Output of a DFT surrogate (not simulated directly):

| formula | functional | remark | real part of the refractive index at 633 nm |
|---|---|---|---|
| amorphous Ta0.44Ge0.23Zr0.21Hf0.12O2.22 | ML-r2SCAN with HSE06's shift | a learned potential made the glass; this method failed a lab check | 2.02 |
| amorphous Al68Bi28Ba4 oxide | ML-r2SCAN with HSE06's shift | a learned potential made the glass; this method failed a lab check | 1.95 |
| amorphous Sc0.68Si0.18Mg0.14O1.52 | ML-r2SCAN with HSE06's shift | a learned potential made the glass; this method failed a lab check | 1.94 |
| amorphous Zr61Ge22B17 oxide | ML-r2SCAN with HSE06's shift | a learned potential made the glass; this method failed a lab check | 2.00 |